Properties predicted by machine learning for materials that may not exist.

compound; space group; method; largest longitudinal g [mV m/N]
ordered Ba0.5Ca1.5CdAs2; Cmc2_1, orthorhombic; ML-r²SCAN+rVV10 and r²SCAN; 77
BaSrCdAs2; Cmc2_1, orthorhombic; ML-r²SCAN+rVV10 and r²SCAN; 133